Machine-learning estimates, not calculations

corundum (alumina), substitutional zirconium on the aluminum site paired with substitutional beryllium on the aluminum site / estimated HSE / E_bind for Be_Al^{-} + Zr_Al^{-} → (Be_Al–Zr_Al)^{2-} (positive if bound): -0.04 eV